ML estimates for possibly hypothetical materials (not simulated directly):

## Fm-3m Be2C(111) on P3121 Te(10-10)
ML-r2SCAN+rVV10 with HSE06 band edges results
valence offset (film less substrate): -0.02 eV

## antiperovskite K3OI(110)/rhombohedral RbNdS2(10-14) junction
ML-r2SCAN+rVV10 with HSE06 band edges results
remark: 4f levels left out
valence offset (film less substrate): 1.20 eV

## δ-ZnCl2(010)/hexagonal InGaO3(0001) junction
ML-r2SCAN+rVV10 with HSE06 band edges results
valence offset (film less substrate): 0.07 eV

## R-3m CaCN2(11-20) on R-3m RbTmO2(0001)
ML-r2SCAN+rVV10 with HSE06 band edges results
remark: 4f levels left out
valence offset (film less substrate): -2.76 eV

## P-3m1 TiS2(0001) on Pbca HfO2(011)
ML-r2SCAN+rVV10 with HSE06 band edges results
valence offset (film less substrate): 1.03 eV

## P63/mmc MgMoN2(10-10) on Fd-3m Si(111), fit 2
ML-r2SCAN+rVV10 with HSE06 band edges results
valence offset (film less substrate): 0.70 eV

## Fm-3m LiF(100) on Pnma BaCO3(001)
ML-r2SCAN+rVV10 with HSE06 band edges results
valence offset (film less substrate): -2.98 eV

## hexagonal K3As(0001)/orthorhombic InS(010) junction
ML-r2SCAN+rVV10 with HSE06 band edges results
valence offset (film less substrate): 1.43 eV

## orthorhombic Ba2ZnSb2(010)/β-YSF(0001) junction
ML-r2SCAN+rVV10 with HSE06 band edges results
valence offset (film less substrate): 3.04 eV

## cubic NaCl(110)/monoclinic Cu2SiSe3(010) junction
ML-r2SCAN+rVV10 with HSE06 band edges results
valence offset (film less substrate): -3.89 eV

## cubic RbI(100)/orthorhombic Ta3N5(110) junction
ML-r2SCAN+rVV10 with HSE06 band edges results
valence offset (film less substrate): -0.70 eV

## ilmenite-type CaSnO3(0001)/rhombohedral SrNiF6(11-20) junction
ML-r2SCAN+rVV10 with HSE06 band edges results
valence offset (film less substrate): 2.43 eV

## rhombohedral NiCl2(0001)/cubic GaN(111)A junction
ML-r2SCAN+rVV10 with HSE06 band edges results
valence offset (film less substrate): -0.66 eV

## hexagonal BN(0001)/hexagonal InN(11-20) junction
ML-r2SCAN+rVV10 with HSE06 band edges results
valence offset (film less substrate): -0.74 eV

## cubic BaO(100)/orthorhombic PtO2(100) junction, lattice match 2
ML-r2SCAN+rVV10 with HSE06 band edges results
valence offset (film less substrate): 0.69 eV

## monoclinic ZrO2(11-1)/spinel MgIn2S4(100) junction
ML-r2SCAN+rVV10 with HSE06 band edges results
valence offset (film less substrate): -1.14 eV

## orthorhombic LaOS(201)/monoclinic Cu2SiSe3(010) junction
ML-r2SCAN+rVV10 with HSE06 band edges results
valence offset (film less substrate): -0.32 eV

## orthorhombic OsP2(010)/γ-Bi2MoO6(120) junction
ML-r2SCAN+rVV10 with HSE06 band edges results
valence offset (film less substrate): 1.66 eV

## I4/mcm KN3(112) on P4/nmm LaSF(001)
ML-r2SCAN+rVV10 with HSE06 band edges results
valence offset (film less substrate): -0.41 eV

## rhombohedral NaLuS2(10-14)/cubic AlP(110) junction
ML-r2SCAN+rVV10 with HSE06 band edges results
valence offset (film less substrate): -0.87 eV

## tetragonal TmOI(001)/rhombohedral KPrTe2(0001) junction, lattice match 2
ML-r2SCAN+rVV10 with HSE06 band edges results
remark: 4f levels left out
valence offset (film less substrate): -3.81 eV

## tetragonal Si3Ge(210) [diamond structure (310)]/orthorhombic FeSe2(010) junction
ML-r2SCAN+rVV10 with HSE06 band edges results
valence offset (film less substrate): 0.41 eV

## hexagonal GaS(0001)/δ-ZnCl2(010) junction
ML-r2SCAN+rVV10 with HSE06 band edges results
valence offset (film less substrate): 2.84 eV

## I4/mmm Ba4Sb2O(001) on I23 Bi12SiO20(110)
ML-r2SCAN+rVV10 with HSE06 band edges results
valence offset (film less substrate): 2.57 eV

## orthorhombic LaGaO3(001)/rhombohedral Ga2O3(01-12) junction, lattice match 2
ML-r2SCAN+rVV10 with HSE06 band edges results
valence offset (film less substrate): 0.06 eV

## c-BN(110)/monoclinic La2Si2O7(001) junction
ML-r2SCAN+rVV10 with HSE06 band edges results
valence offset (film less substrate): 1.14 eV

## orthorhombic AlTaO4(010)/α-BiNbO4(010) junction
ML-r2SCAN+rVV10 with HSE06 band edges results
valence offset (film less substrate): -0.26 eV

## cubic ZrOS(100)/tetragonal CuGaS2(110) junction
ML-r2SCAN+rVV10 with HSE06 band edges results
valence offset (film less substrate): -1.33 eV

## trigonal Rb2PtC2(10-10)/tetragonal ZrO2(100) junction, lattice match 4
ML-r2SCAN+rVV10 with HSE06 band edges results
valence offset (film less substrate): 3.28 eV

## trigonal CaMg2N2(0001)/orthorhombic GeF2(011) junction, lattice match 2
ML-r2SCAN+rVV10 with HSE06 band edges results
valence offset (film less substrate): 1.84 eV

## defect chalcopyrite ZnIn2Se4(100)/h-YInO3(10-10) junction
ML-r2SCAN+rVV10 with HSE06 band edges results
valence offset (film less substrate): 0.31 eV

## tetragonal AgGaS2(101)/cubic Si(110) junction, lattice match 3
ML-r2SCAN+rVV10 with HSE06 band edges results
valence offset (film less substrate): -0.94 eV